A fitted model's guesses for materials that may not exist (not calculations):

ML-r2SCAN+U gives Ge₃VO₆ (R3̄) a magnetization of 0.004 T.
ML-r2SCAN+rVV10 gives C₂₈H₂₄NiN₁₈ (P1̄) a magnetization of 0.040 T.